{"formula": "A15 Nb3Te(100) on top of antifluorite Mg2Si(111)", "xc": "ML-r2SCAN+rVV10", "remark": "this method failed a lab check", "work of separation [J/m^2]": 1.9}
{"formula": "monoclinic Ta2O5(111) on top of cubic SrO(100)", "xc": "ML-r2SCAN+rVV10", "remark": "this method failed a lab check", "work of separation [J/m^2]": 1.1}
{"formula": "chalcopyrite-type CuPN2(101) on top of monoclinic SrBi2O4(100)", "xc": "ML-r2SCAN+rVV10", "remark": "this method failed a lab check", "work of separation [J/m^2]": 0.8}
{"formula": "orthorhombic Ru2Si(010) on top of monoclinic As2S3(010)", "xc": "ML-r2SCAN+rVV10", "remark": "this method failed a lab check", "work of separation [J/m^2]": 1.8}
{"formula": "cubic SrTiO3(110) on top of rhombohedral CdCl2(0001)", "xc": "ML-r2SCAN+rVV10", "remark": "this method failed a lab check", "work of separation [J/m^2]": 0.3}
{"formula": "P6/mmm ScB2(10-11) on P4/nmm ZrS(001)", "xc": "ML-r2SCAN+rVV10", "remark": "this method failed a lab check", "work of separation [J/m^2]": 1.5}
{"formula": "antifluorite Mg2Si(110) on top of ilmenite-type CaSnO3(10-14), fit 3", "xc": "ML-r2SCAN+rVV10", "remark": "this method failed a lab check", "work of separation [J/m^2]": 1.7}
{"formula": "rutile RuO2(100) on top of rhombohedral Sr3P2O8(01-12)", "xc": "ML-r2SCAN+rVV10", "remark": "this method failed a lab check", "work of separation [J/m^2]": 0.9}
{"formula": "hexagonal Hf(10-11) on top of TlSbS2(10-14) (R-3m)", "xc": "ML-r2SCAN+rVV10", "remark": "this method failed a lab check", "work of separation [J/m^2]": 3.1}
{"formula": "tetragonal BaAu2O4(100) on top of rhombohedral MoS2(0001)", "xc": "ML-r2SCAN+rVV10", "remark": "this method failed a lab check", "work of separation [J/m^2]": 0.7}
{"formula": "pyrochlore Gd2Sn2O7(110) on top of cubic Sr3SnO(100)", "xc": "ML-r2SCAN+rVV10", "remark": "this method failed a lab check", "work of separation [J/m^2]": 1.8}
{"formula": "cubic NiAl(110) on top of orthorhombic LiB3O5(100)", "xc": "ML-r2SCAN+rVV10", "remark": "this method failed a lab check", "work of separation [J/m^2]": 0.5}
{"formula": "P42/mnm IrO2(100) on P63/mmc LiNbO2(0001)", "xc": "ML-r2SCAN+rVV10", "remark": "this method failed a lab check", "work of separation [J/m^2]": 1.6}
{"formula": "orthorhombic As2O5(110) on top of MAX-phase Ti2AlN(0001)", "xc": "ML-r2SCAN+rVV10", "remark": "this method failed a lab check", "work of separation [J/m^2]": 5.3}
{"formula": "Fm-3m NdN(100) on Pa-3 PtAs2(100)", "xc": "ML-r2SCAN+rVV10", "remark": "this method failed a lab check", "work of separation [J/m^2]": 1.2}
{"formula": "hexagonal Pd2Si(0001) on top of hexagonal Mg(0001)", "xc": "ML-r2SCAN+rVV10", "remark": "this method failed a lab check", "work of separation [J/m^2]": 2.4}
{"formula": "Fm-3m Ag(100) on P4/mmm NbRu(101)", "xc": "ML-r2SCAN+rVV10", "remark": "this method failed a lab check", "work of separation [J/m^2]": 2.8}
{"formula": "cubic Li2Te(110) on top of palmierite-type Ba3V2O8(0001)", "xc": "ML-r2SCAN+rVV10", "remark": "this method failed a lab check", "work of separation [J/m^2]": 0.6}
{"formula": "C15 MgCu2(110) on top of kesterite Cu2ZnSnS4(100)", "xc": "ML-r2SCAN+rVV10", "remark": "this method failed a lab check", "work of separation [J/m^2]": 2.0}
{"formula": "cubic CaS(100) on top of cuprite Cu2O(110)", "xc": "ML-r2SCAN+rVV10", "remark": "this method failed a lab check", "work of separation [J/m^2]": 1.3}
{"formula": "I4/mmm HfH2(112) on C2/m CuAl(001)", "xc": "ML-r2SCAN+rVV10", "remark": "this method failed a lab check", "work of separation [J/m^2]": 2.7}
{"formula": "cubic Ba3SnO(110) on top of orthorhombic Sr2Ta2O7(010)", "xc": "ML-r2SCAN+rVV10", "remark": "this method failed a lab check", "work of separation [J/m^2]": 0.9}
{"formula": "cubic Fe4N(110) on top of tetragonal NdOBr(001)", "xc": "ML-r2SCAN+rVV10", "remark": "this method failed a lab check", "work of separation [J/m^2]": 0.6}
{"formula": "R-3m B(11-20) on P6/mmm BaAg5(11-21)", "xc": "ML-r2SCAN+rVV10", "remark": "this method failed a lab check", "work of separation [J/m^2]": 2.1}
{"formula": "hexagonal ZnO(10-10) on top of cubic SrO(100), fit 2", "xc": "ML-r2SCAN+rVV10", "remark": "this method failed a lab check", "work of separation [J/m^2]": 1.1}
{"formula": "rhombohedral Ni3S2(10-11) on top of 6H SiC(10-10)", "xc": "ML-r2SCAN+rVV10", "remark": "this method failed a lab check", "work of separation [J/m^2]": 2.4}
{"formula": "P63mc AlN(10-10) on F-43m AlAs(110)", "xc": "ML-r2SCAN+rVV10", "remark": "this method failed a lab check", "work of separation [J/m^2]": 1.4}
{"formula": "monoclinic MoO2(100) on top of rock-salt ThSe(100), fit 2", "xc": "ML-r2SCAN+rVV10", "remark": "this method failed a lab check", "work of separation [J/m^2]": 2.0}
{"formula": "C49 ZrSi2(021) on top of tetragonal PrOBr(001)", "xc": "ML-r2SCAN+rVV10", "remark": "this method failed a lab check", "work of separation [J/m^2]": 0.2}
{"formula": "c-BN(110) on top of tetragonal Ga2AsP(100) [zincblende (110)]", "xc": "ML-r2SCAN+rVV10", "remark": "this method failed a lab check", "work of separation [J/m^2]": 0.4}
{"formula": "Cmcm ZrSi2(010) on F-43m AlAs(110)", "xc": "ML-r2SCAN+rVV10", "remark": "this method failed a lab check", "work of separation [J/m^2]": 1.9}
{"formula": "tetragonal NbAs(001) on top of cubic HfC(100)", "xc": "ML-r2SCAN+rVV10", "remark": "this method failed a lab check", "work of separation [J/m^2]": 3.4}